Machine-learning estimates, not calculations

At the ML-estimated HSE06 level, diffusion of interstitial chromium in 3C-SiC (space group F-43m, no. 216) (charge state +2) shows a migration barrier of 3.39 eV.
At the ML-HSE06 level, magnesium on the gallium site paired with an interstitial chromium atom in beta-Ga2O3 (remark: shallow levels aren't counted) shows a (2+/+) level relative to the valence band maximum of 1.83 eV.
At the surrogate r2SCAN level, Ag migration by the interstitial mechanism in ZrO2 (space group P42/nmc) (tetragonal, charge +1) shows a migration barrier of 1.51 eV.
At the ML-estimated HSE06 level, barium on the gallium site paired with an interstitial iron atom in zincblende GaAs (space group F-43m, no. 216) shows an association energy for E_F at the CBM (positive = bound) of 0.19 eV.
At the surrogate HSE06 level, lutetium on a lattice site paired with an interstitial chlorine atom in diamond-cubic Ge shows an association energy for neutral defects (positive = bound) of 1.54 eV.
At the estimated r2SCAN level, diffusion of interstitial nickel in polar orthorhombic HfO2 (space group Pca21, no. 29) (charge state +1) shows a migration barrier of 1.66 eV.
According to ML-predicted HSE06, La on Zr's site next to Sr on Zr's site in HfZrO4 (space group Pc) (an ordered alloy) has an association energy for La(Zr)× + Sr(Zr)•• ⇌ (La(Zr)-Sr(Zr))•• (positive = bound) of 0.14 eV.
According to surrogate HSE06, Au on C's site next to Be on C's site in C (space group Fd-3m) (remark: shallow levels aren't counted) has a (−/2−) level relative to the valence band maximum of 3.49 eV.
At the surrogate HSE06 level, lithium on the silicon site paired with nitrogen on the oxygen site in low quartz (SiO2) (remark: shallow levels aren't counted) shows an acceptor ionization energy (0/−) of 3.14 eV.
According to ML-predicted HSE06, aluminum on the silicon site paired with tin on the silicon site in β-Si3N4 (remark: shallow levels aren't counted) has a (0/−) level's depth below the conduction band minimum of 5.1 eV.